These calculated values have been blurred a little, so none is exact.

For a film of TiS$_2$(0001) [P$\bar{3}$m1] on GeO$_2$(10$\bar{1}$0) [P3$_1$21], the approximate r2SCAN+rVV10 with HSE06 band edges conduction offset (film less substrate) is about -0.79 eV.
Within approximate HSE06, the binding energy (positive if they attract) (between neutral defects) for the $\mathrm{Y_{Al}}$–$\mathrm{Ge_{Al}}$ complex in wurtzite AlN (P6$_3$mc, No. 186) comes to about 0.16 eV.
For $\mathrm{Sn_{i}}$ diffusion in zircon-type HfSiO$_4$ (+4 charge state), we find the approximate HSE06 migration barrier (along [0 0 1]) to be 1.31 eV.
For the GaAs(100)–NbAl$_3$ interface (remark: this method failed its lab check), the hole barrier at the approximate r2SCAN with HSE06 band edges level of theory is about 0.9 eV.
Within approximate r2SCAN, the upper bound on the migration barrier (within the (2 0 -1) plane) for C migration by the interstitial mechanism in Ga2O3 (C2/m, β-phase, charge 0) comes to 2.35 eV.
Entry for B migration by the vacancy mechanism in Si (Fd-3m, diamond-cubic, on Si's site, paired with a vacancy of Si, charge 0, unpaired electrons: 1): approximate HSE06 top of the highest hop in which the guest moves = about 2.27 eV.
For an interstitial fluorine impurity at the film-substrate interface of GaAs on Ge(001) (1.55 × 10¹⁴ atoms per square centimeter), we find the approximate r2SCAN segregation energy (from the interior of Ge) to be about -0.5 eV.
In approximate r2SCAN with HSE06 band edges, the hole barrier associated with the 4H-SiC(000$\bar{1}$)–Pt$_2$Te$_3$ interface (remark: this method failed its lab check) is 1.72 eV.
